Machine-learning estimates, not calculations

Q: What does ML-estimated r2SCAN+rVV10 give for a FeRh (110)/Ag₂SeO₄ (011) junction (remark: this method failed a lab check: work of separation)?
A: The work of interfacial separation is 1.8 J m-2.

Task: estimate the ML-estimated r2SCAN+rVV10 result for a β-W (100)/monoclinic BiVO₄ (010) junction (remark: this method failed a lab check: work of separation).
Answer: work of interfacial separation 2.5 J m-2

Task: estimate the ML-estimated r2SCAN+rVV10 result for P63/mmc Ti2GaN(0001) on P63/mmc Be(0001).
Answer: work of interfacial separation 4.6 J m-2

Q: What does ML-estimated r2SCAN+rVV10 give for a La₂Pd₂O₅ (110)/ZnV₂O₆ (10-1) junction?
A: The work of interfacial separation is 1.1 J m-2.

Q: What does ML-estimated r2SCAN+rVV10 give for a NdS (100)/HoTl (110) junction?
A: The work of interfacial separation is 1.2 J m-2.

Q: What does ML-estimated r2SCAN+rVV10 give for a Re (0001)/scheelite-structured CaMoO₄ (001) stack (remark: this method failed a lab check: a work of adhesion's change between two substrates)?
A: The work of separation (WoS) is 1.1 J m-2.

Task: estimate the ML-estimated r2SCAN+rVV10 result for an Al (111)/Si-terminated 312 MAX-structured Ti₃SiC₂ (0001) stack (remark: this method has passed no lab check, and failed one on pairs that react).
Answer: work of separation (WoS) 2.3 J m-2

Q: What does ML-estimated r2SCAN+rVV10 give for a CoO (100)/SiSe₂ (110) junction?
A: The work of interfacial separation is 0.4 J m-2.

Q: What does ML-estimated r2SCAN+rVV10 give for a BaMoO₃ (110)/MgB₂ (10-10) junction?
A: The work of interfacial separation is 2.2 J m-2.

Task: estimate the ML-estimated r2SCAN+rVV10 result for a ZrRu (110)/K₂Se (111) junction (remark: this method failed a lab check: work of separation).
Answer: work of interfacial separation 0.9 J m-2

Q: What does ML-estimated r2SCAN+rVV10 give for an Ag₃Sn (001)/CaSc₂O₄ (001) junction (remark: this method failed a lab check: work of separation)?
A: The work of interfacial separation is 1 J m-2.

Task: estimate the ML-estimated r2SCAN+rVV10 result for a MoP (0001)/Ni₃Si (110) junction.
Answer: work of interfacial separation 4.8 J m-2